ML estimates (not calculations):

When orthorhombic Tl₂S (Pnma) is calculated with ML-r2SCAN+rVV10 and r2SCAN, the Fröhlich α (electrons) is 0.76.
When orthorhombic PrBS₃ (Pna2₁) is calculated with ML-r²SCAN, the Fröhlich α (electrons) is 2.84.
We ran ML-r2SCAN+rVV10 and r2SCAN on defect chalcopyrite MgGa₂Se₄ and found that its Fröhlich α (electrons) is 0.54.
When NaCu7In8S16 (I-4) is calculated with ML-r²SCAN, the Fröhlich α (electrons) is 0.250.
We ran ML-r2SCAN+rVV10 and r2SCAN on monoclinic Y₂Ho₂C₂SO (Cm) and found that its Fröhlich α (electrons) is 0.72.
When Rb2PdTe2 (Immm) is calculated with ML-r2SCAN+rVV10 and r2SCAN, the Fröhlich α (electrons) is 1.29.
We ran ML-r²SCAN on rhombohedral SrGa₂As₂O₇ (R32) and found that its Fröhlich α (electrons) is 5.7.
We ran ML-r²SCAN on monoclinic Cd₂Th₃O₈ (C2/m) and found that its Fröhlich α (electrons) is 2.01.
We ran ML-r²SCAN on Ba4Sc6MoO15 (P-6m2) and found that its Fröhlich α (electrons) is 3.8.
We ran ML-r²SCAN on rhombohedral SrIn₂SnO₆ (R-3) and found that its Fröhlich α (electrons) is 1.59.
We ran ML-r²SCAN on rhombohedral Ge₃MoO₃F₃ (R3) and found that its Fröhlich α (electrons) is 3.33.
When trigonal Zn₃Ga₃NbHf₂O₁₄ (P321) is calculated with ML-r²SCAN, the Fröhlich α (electrons) is 3.01.
When orthorhombic CaVCdSe₂S₂ (Cmm2) is calculated with ML-r2SCAN+rVV10 and r2SCAN, the Fröhlich α (electrons) is 2.40.
When K3Na3N2O8 (Pbcn) is calculated with ML-r²SCAN, the Fröhlich α (electrons) is 4.3.
We ran ML-r2SCAN+rVV10 and r2SCAN on monoclinic Ba₂SrAl₂P₄ (C2/m) and found that its Fröhlich α (electrons) is 0.84.
We ran ML-r²SCAN on hexagonal NaBe₄AsO₇ (P6₃mc) and found that its Fröhlich α (electrons) is 2.17.